Rough figures, taken from calculations and perturbed at random.

The activation energy for diffusion obtained with approximate DFT (r2SCAN) for V_Pt-mediated Ni_Pt diffusion in fcc Pt is about 1.4 eV.
Approximate DFT (r2SCAN) upper bound on the 3D migration barrier for V_O-mediated N_O diffusion in garnet Y3Al5O12 (charge state -1) (remark: At the highest saddle the closed shell isn't the lowest electronic state): 3.50 eV.
Going by approximate hybrid DFT (HSE06), the association energy (> 0 is attractive) for neutral defects for a F_N-Al_Ga pair in wurtzite GaN should be about -0.1 eV.
Based on approximate hybrid DFT (HSE06), the metastable E_CBM - E(-1/0) for F on O's site next to Mg on Hf's site in HfO2 (Pca21) is estimated at 5.45 eV.
The association energy (> 0 is attractive) for (Mg_In–Mo_In) (q = +2) formed from Mg_In (q = -1) + Mo_In (q = +3) that approximate PBE0 assigns to a Mo_In-Mg_In pair in cubic In2O3 is 1.15 eV.
For reference, the approximate DFT (r2SCAN) three-dimensional migration energy for diffusion of interstitial Si in zinc-blende GaSb (charge state +2) is about 1.32 eV.
Turning to As_Ge at the a-Ni0.50(Si,Ge)0.50/Si0.5Ge0.5 interface (layer 3, site 4, neighbors: 4 Si, sample 2), the approximate r²SCAN (VASP, unrelaxed) ΔSBH for electrons amounts to -0.6 eV.
With the approximate DFT (r2SCAN) functional, the metastable E(-2/-1) - E_VBM for a H_i-H_i pair in C-type Sc2O3 works out to about 1.93 eV.
System: Cu migration by the vacancy mechanism in Ru (P63/mmc, hcp, on Ru's site, paired with a vacancy of Ru); functional: approximate DFT (r2SCAN); formation energy of a vacancy: 2.88 eV.
For a system consisting of the Al0.8125Ga0.1875P0.8125Sb0.1875/AlAs0.625P0.375 interface grown on AlAs0.625P0.375(001), the approximate HSE06 + spin-orbit coupling CBO (AlAs0.625P0.375 relative to Al0.8125Ga0.1875P0.8125Sb0.1875) is about -0.3 eV.
